| formula | space group | theory | predicted band gap [eV] |
|---|---|---|---|
| C₉H₁₁N₃O₄ | P2₁, No. 4 | ML-HSE06 | 3.70 |
| Ta₂BaN₄ | Pnma, No. 62 | ML-HSE06 | 1.89 |
| PtV₃Os₂P₆O₂₄ | P1, No. 1 | ML-HSE06 | 1.32 |
| AlMoCaPN₄ | P3₁, No. 144 | ML-DD-r²SCANH | 1.36 |
| Al₇GeV₇CrO₂₈ | P1, No. 1 | ML-HSE06 | 2.11 |
| AgCuCs₄P₂ | C2/m, No. 12 | ML-HSE06 | 1.55 |
| NbRhScO₆ | P4₂nm, No. 102 | ML-HSE06 | 1.45 |
| PdGeO₄ | Cmmm, No. 65 | ML-HSE06 | 1.45 |
| Hg₅ZnNa₄Rb₂F₁₈ | I4/mmm, No. 139 | ML-HSE06 | 3.38 |
| Zn₂HgTe₃ | Imm2, No. 44 | ML-HSE06 | 1.41 |
| Tl2PbBr8 | C2/m | ML-HSE06 | 2.18 |
| Al₁₅Hg₂Ag₁₅O₃₂ | C2/m, No. 12 | ML-HSE06 | 2.38 |
| Sn₂MnMgRb₄Te₈ | P1̄, No. 2 | ML-DD-r²SCANH with spin-orbit coupling | 2.10 |
| Li6Zn2CdNi3Sb6 | I-42d | ML-HSE06 | 0.00 |
| Cd2InSbTe2 | Pmn21 | ML-DD-r²SCANH with spin-orbit coupling | 0.92 |
| CoNaMgF₆ | P3̄1c, No. 163 | ML-HSE06 | 4.95 |
| Ca₂BaH₆ | P4/nmm, No. 129 | ML-HSE06 | 2.75 |
| AlBiTe3 | R-3 | ML-HSE06 | 1.24 |
| InSe₂ | P1, No. 1 | ML-HSE06 | 1.18 |
| Sn₃Ag₆Ge₃As₄P₁₂ | Cm, No. 8 | ML-HSE06 | 0.43 |
| W₂LaO₅ | P4₁22, No. 91 | ML-HSE06 | 1.15 |
| Sr2MgH6 | Pnma | ML-HSE06 | 4.09 |
| C₂₄H₂₆ZnO₄ | P1̄, No. 2 | ML-HSE06 | 4.04 |
| ClInO3 | R-3 | ML-HSE06 | 4.39 |